Neural-network predictions for possibly hypothetical materials

Within ML-r2SCAN meta-GGA, a-Sn–Zn–In–O (23.9 at.% Sn, 7.7 at.% Zn, 5.1 at.% In and 63.2 at.% O) (remark: a learned potential made the glass) is found to have a static dielectric constant of 14.9. Within ML-r2SCAN meta-GGA, a-Ti–Nb–O (24 at.% Ti, 8 at.% Nb and 68 at.% O) (remark: a learned potential made the glass) is found to have a static dielectric constant of 30.6. amorphous Ga79B14H7 at 2.304 g/cm³ was studied in ML-r2SCAN meta-GGA (remark: a learned potential made the glass), where its static dielectric constant equals 20.1. Within ML-r2SCAN meta-GGA, a-Si–Ge–Ti–O (22.3 at.% Si, 8.3 at.% Ge, 2.7 at.% Ti and 66.7 at.% O) (remark: a learned potential made the glass) is found to have a static dielectric constant of 4.54.